Machine-learning estimates for known or invented materials

- FrFeBiF7 (space group P-1, #2), absolute temperature 300 K: ML-r²SCAN kL (no isotope scattering) 0.73 W/(m K)
- MnAg2SnSe2S2 (space group C2, #5), absolute temperature 300 K: ML-r2SCAN+rVV10 kL (no isotope scattering) 0.50 W/(m K)